Surrogate-model predictions

Calculations on a film of orthorhombic indium monosulfide (100) on rhombohedral Ba3Nb2O8(01-12) with surrogate r2SCAN+rVV10 yield an interface separation energy of 0.51 J m⁻².

Calculations on a film of cubic SmRh(111) on cubic LaPd3(100) with surrogate r2SCAN+rVV10 yield an interface separation energy of 3.32 J m⁻².

With surrogate r2SCAN+rVV10, we obtain for a film of tungsten(110) [Im-3m] on tetragonal iron platinum (001) an interface separation energy of 5.73 J m⁻².

With surrogate r2SCAN+rVV10, we obtain for the interface between sodium(110) and lanthanum phosphate (010) (remark: this method failed a lab check: a work of adhesion's change between two substrates) a work of interfacial separation per unit area of 0.49 J m⁻².